Surrogate-model predictions

When Fm-3m YN(100) on top of Fd-3m Si(100) is calculated with estimated r2SCAN+rVV10, the work of separation W_sep is 1.3 J/m2.
When P63/mmc Ru(10-11) on top of P-4m2 Si3Ge(112) [diamond structure (110)] is calculated with estimated r2SCAN+rVV10 (remark: this method failed a lab check: work of separation), the work of separation W_sep is 4.1 J/m2.
When Fd-3m YIr2(110) on top of P-3m1 Sb2Te(0001) is calculated with estimated r2SCAN+rVV10, the work of separation W_sep is 2 J/m2.
When Fd-3m TiW(100) [bcc (100)] on top of Pm-3n Mo3Ge(100) is calculated with estimated r2SCAN+rVV10, the work of separation W_sep is 4.6 J/m2.